Machine-learned estimates follow: all values approximate what the named method would give, and none is a calculation or measurement. Some random noise has been added.

The predicted pairing energy (isolated neutral defects minus neutral pair, positive if bound) for Ru substituting for Si and substitutional Ge side by side in silicon, using ML-estimated HSE06, is 0.2 eV.
The best-site segregation energy (interface minus semiconductor interior) that ML-estimated r2SCAN assigns to C on a host lattice site at the interface between GdSi (FeB type) and SiGe(001) (remark: an idealized interface) is -2.22 eV.
Note that the ML-estimated HSE06 binding energy (cost of moving the two defects far apart, all species neutral) for the Hf_Cd substitutional defect directly beside a single Cd vacancy in zinc-blende CdTe is 1.7 eV.
In the case of a vacant site bordered by one C and two Se in substitutional positions in Ge (Fd-3m) (remark: all defects neutral), the total binding energy from ML-estimated HSE06 is about 4.2 eV.
Turning to a dopant-vacancy complex of composition BZn2V in Si (Fd-3m), the ML-estimated HSE06 total binding energy (neutral cluster relative to all its separate neutral parts, positive if bound) amounts to 3.95 eV.
The predicted relaxed separation energy per unit area for the CoAl(110)-on-Hf-ended HfB2(0001) (aluminium diboride structure) interface carrying H at a dose of 7.1e14 cm^-2 (remark: not checked against measurements), using ML-estimated r2SCAN, is about 3.03 J/m².
When the nearest-neighbour pair of interstitial H and one Mo atom in an interstitial position in bixbyite Y2O3 is treated with ML-estimated HSE06, the neutral complex binding energy is 2.2 eV.
As for the Cr interstitial sitting between the In (body-centred tetragonal) film and the Si(111) surface (remark: an idealized interface), the dopant segregation energy with ML-estimated r2SCAN comes out at about -0.7 eV.
ML-estimated HSE06 puts the binding energy (drop in energy from two distant neutral defects to one neutral pair) for the first-neighbour pair formed by B at an interstitial site and one Au atom in an interstitial position in C at 3.2 eV.
The ML-estimated HSE06 neutral binding energy (referenced to the two isolated neutral defects, positive if pairing is favoured) for the Zn-on-N substitution immediately neighbouring the vanadium-on-Si substitution in orthorhombic Si2N2O is 5.2 eV.
The segregation energy (negative when the best interface site is more stable than a site inside the semiconductor) that ML-estimated r2SCAN assigns to substitutional P on the Si site at the interface of Si(001) with an overlayer of LaPd3 (remark: an idealized interface) is -0.8 eV.
Within the ML-estimated HSE06 approximation, the interstitial trapping energy (energy before capture minus energy after, neutral charge states throughout) for the complex formed when an interstitial Na atom joins a dopant-vacancy complex of composition GeV in silicon takes the value 2.5 eV.
Applied to N substituting for Se with a single W adatom as its nearest neighbour in monolayer MoSe2, ML-estimated HSE06 gives the complex binding energy (sum of the two neutral formation energies minus that of the neutral pair) as 1.5 eV.
Within the ML-estimated HSE06 approximation, the trap binding energy (last interstitial only, all species neutral, positive if trapped) for one Al atom in an interstitial position attached to the dopant-decorated vacancy B2V in Ge takes the value 6.2 eV.
With the ML-estimated HSE06 functional, the neutral-pair binding energy (positive when the pair is more stable than its separate neutral parts) for a pair of adjacent defects in SiGe comprising Nb at a site normally held by Ge and a single B interstitial works out to about 1.8 eV.
Q: What is the ML-estimated r2SCAN segregation energy (negative when the best interface site is more stable than a site inside the semiconductor) for the Ti_i defect at the interface of Ge(001) with an overlayer of Pd (remark: an idealized interface)? A: -2.12 eV.
